According to an ML model of a dielectric-dependent hybrid + SOC, AgNbO3/KTa0.75Sb0.25O3 on SrTiO3(001) (remark: this method failed a lab check) has a valence band offset (AgNbO3 relative to KTa0.75Sb0.25O3) of 1.29 eV.
At the ML-r²SCAN+rVV10 with HSE06 band edges level, K(110) on LiCl(110) (rock salt structure) shows an electron Schottky barrier of 1.83 eV.
According to ML-r2SCAN, a dilute Zn impurity in W has a solution energy relative to the elemental solute of 1.23 eV.
According to ML-r²SCAN+rVV10, hexagonal Sc3W2Si3C(11-20) surface in P6_3/mcm, No. 193 has a surface energy γ of 2.36 J m⁻².
At the ML-HSE06+D3 level, monoclinic CRu15O32 in Cm, No. 8 shows a formation energy per atom of -1.02 eV atom⁻¹.
At the ML-r2SCAN level, K2GeSi6O15 in Cc shows an isotopically pure average lattice thermal conductivity at 300 K (r2SCAN, BTE) of 1.37 W/(m K).
At the ML-r²SCAN+rVV10 level, monoclinic C12H16N2O6S2 in P2_1/c, No. 14 shows a shear modulus G of 7.1 GPa.
According to ML-HSE06 + SOC, the In0.25Al0.0625Ga0.6875N–GaN heterointerface (substrate: Al0.5Ga0.5N(0001)) (remark: this method failed a lab check) has a valence band offset (In0.25Al0.0625Ga0.6875N relative to GaN) of 0.28 eV.
At the ML-r²SCAN+rVV10 level, monoclinic GaTeSe(001) surface in C2/m, No. 12 (from the bulk band edges) shows an E_vac − E_VBM of 5.01 eV.
At the ML-r2SCAN level, Zr4Zn3In2Pd3 in P-6 shows a shear modulus G of 51 GPa.
At the ML-r2SCAN level, a dilute Fe impurity in ε-Co in P4_132, No. 213 shows a solution energy relative to the elemental solute of 0.03 eV.
According to ML-r2SCAN, Cr3Cu3Rh6S16 in Fd-3m has an electron-phonon resistivity at 300 K of 174 uOhm cm.
According to ML-r²SCAN with HSE06 band edges, a C atom occupying an O lattice site (CO) in monoclinic Sr4Ta2O9 in P2_1/c, No. 14 (remark: further charges may be stable) has a (0/+) charge transition level above the VBM of 3.13 eV.
According to ML-r2SCAN, the (2-1-12) surface of Mn2Fe(CN)6 in P-31m has a surface energy γ of 0.46 J m⁻².
According to ML-r2SCAN, a-Zr0.66Si0.34O1.15N0.57 (remark: a learned potential made the glass) has a zero-frequency dielectric constant of 19.1.
According to ML-r2SCAN, trigonal K2Pt2In(11-20) surface in P-3m1, No. 164 has an E_vac − EF of 2.66 eV.